Estimated by a model fitted to DFT

Ca(110) covered by NbRh3(111) by ML-r2SCAN+rVV10 → work per unit area to separate the interface into two free surfaces 2.6 J m⁻²
FeP2(010) covered by NbIr3(111) by ML-r2SCAN+rVV10 (remark: this method failed a lab check: work of separation) → work per unit area to separate the interface into two free surfaces 4.3 J m⁻²
Pnma NiSi(001) on Fm-3m Pb(100) by ML-r2SCAN+rVV10 → work per unit area to separate the interface into two free surfaces 1.6 J m⁻²
InI(001) covered by DyH2(111) by ML-r2SCAN+rVV10 (remark: this method failed a lab check: work of separation) → work per unit area to separate the interface into two free surfaces 0.8 J m⁻²